Machine-learning estimates, not calculations

| crystal | theory | interface separation energy [J m⁻²] |
|---|---|---|
| MgGeP₂(001) (I4̄2d) covered by NiO(100) (Fm3̄m) | ML-predicted r2SCAN+rVV10 | 0.73 |
| Pd(100) (Fm3̄m) covered by Pd₂Si(0001) (P6̄2m) | ML-predicted r2SCAN+rVV10 | 3.56 |